# A fitted model's guesses for possibly hypothetical materials

formula  symmetry  system  theory  remark  result
In$_6$La$_2$Sn  #164  -  ML-DFT (r2SCAN)  -  imaginary part of the dielectric constant at a wavelength of 633 nm 25.6
CaO$_5$SiSn  #15  -  ML-r2SCAN shifted to the HSE06 gap  -  refractive index at a wavelength of 589 nm 1.75
GePt5  F-43m  -  ML-DFT (r2SCAN)  -  transverse elastic wave velocity v$_t$ 1.59 km s⁻¹
Yb3Rh8  Immm  -  ML-DFT (r2SCAN)  -  resistivity × MFP along the best axis 10.4 ×10⁻¹⁶ Ω m²
As$_2$Cs$_2$S$_6$Sn  #164  -  ML-DFT (r2SCAN)  -  vib. free energy (200 K) 1.9 meV/atom
Ba3As2  Ia-3  (111) surface  ML-r2SCAN+rVV10  -  predicted electronic band gap of the surface 0.81 eV
ZrSc2Fe4Cu2  P21/m  -  ML-DFT (r2SCAN)  -  maximum plasma frequency 2.93 eV
Ge$_2$In$_3$IrSr$_3$  #189  -  ML-DFT (r2SCAN)  -  Fermi-surface rms average of v$_F$ 3.43 ×10⁵ m/s
amorphous Pb62Bi38 oxide  -  -  ML-r2SCAN+rVV10  a learned potential made the glass  average coordination number of the cations 4.25
F$_9$SnTl$_3$Zn$_2$  #164  -  ML-DFT (r2SCAN)  -  electron mass parallel to the c-axis 0.83 m0
Ni$_3$ScSi$_2$  #12  -  ML-DFT (r2SCAN)  -  energy width ΔE of the hyperbolic window 0.000 eV
Gd$_2$SSe$_2$  #166  -  ML-r2SCAN+rVV10 and r2SCAN  -  polaronic hole mass 0.85 m0
FeCoBe2  I4/mmm  -  ML-DFT (r2SCAN)  -  lowest unscreened intraband plasma energy over electric-field directions 5.28 eV
Cs$_2$MnNiS$_4$  #70  -  ML-r2SCAN+rVV10  -  atomisation energy per atom 3.78 eV atom⁻¹
Hf2TiAs  Cmcm  -  ML-DFT (r2SCAN)  -  stiffness coefficient c$_{44}$ 72.5 GPa
Cl$_4$NY  #55  -  ML-DFT (r2SCAN)  -  ratio of bulk to shear moduli (K/G) 1.90